Surrogate-model predictions

| compound | space group | system | theory | remark | result |
|---|---|---|---|---|---|
| polar orthorhombic HfO2 | - | nearest-neighbor pair of hafnium in place of one oxygen atom and substitutional aluminum on the hafnium sublattice | ML-predicted HSE06 | shallow levels aren't counted | thermodynamic -2/-3 level above the valence band 5.53 eV |
| Ga2O3 | C2/m | +3 state of O-site P with an adjacent O vacancy, β-phase | ML-r2SCAN | - | long-range migration barrier 2.15 eV |
| quartz (SiO2) | P3221 | substitutional P on the Si sublattice beside substitutional Ca on the Si sublattice | ML-estimated HSE06 | shallow levels aren't counted | transition level for -1/-3 relative to the VBM 7.46 eV |
| 3C-SiC | - | B substituting for Si next to Lu at a Si site | ML-HSE06 | shallow levels aren't counted | ε(-1/-2) above the valence band maximum 1.57 eV |
| ZrO2 | P42/nmc | +1 state of the interstitial Co atom, tetragonal | ML-predicted r2SCAN | - | migration barrier 2 eV |
| α-Al2O3 | - | mobile interstitial Br carrying total charge +3 | surrogate HSE06 | - | energy barrier for diffusion (excluding formation) 2.78 eV |
| rutile SnO2 | - | one C atom in place of a host O atom paired with Zn at a site normally held by Sn at nearest-neighbour distance | ML-estimated HSE06 | - | binding energy for C_O(+6) + Zn_Sn(-2) → C_O–Zn_Sn(+4) 5.39 eV |
| alpha-quartz GeO2 | - | B_Ge substitution paired with an extra, interstitial chromium atom | estimated HSE06 | - | binding energy (positive if they attract) (B_Ge(0) + Cr_i(+2) → B_Ge–Cr_i(+2)) 1.49 eV |
| zinc-blende InP | - | Al on In's site next to Si on In's site | estimated HSE06 | - | complex binding energy, Al_In(0) + Si_In(+1) → Al_In–Si_In(+1) -0.06 eV |
| In2O3 | - | vacancy-assisted Sb on In sites (with V_In) in the -1 charge state, bixbyite | surrogate HSE06 | - | migration energy 2.85 eV |
| alpha-GaN | - | Sn_Ga-N_i complex | surrogate HSE06 | - | energy gain upon Sn_Ga(+1) + N_i(-1) → Sn_Ga–N_i(0) 0.68 eV |
| ZnTe | F-43m | Ag migration by the vacancy mechanism, zinc-blende, on Zn's site, paired with a vacancy of Zn, charge -3 | surrogate r2SCAN | - | activation energy for migration 1.26 eV |